Surrogate-model predictions for known or invented materials

With ML-r2SCAN+rVV10, we obtain for the (120) surface of Li3PO4 in Pmn21 a γ_surf of 0.72 J m-2.

Calculations on a CdCl2(010) slab in #72 with ML-r2SCAN+rVV10 yield a γ_surf of 0.17 J m-2.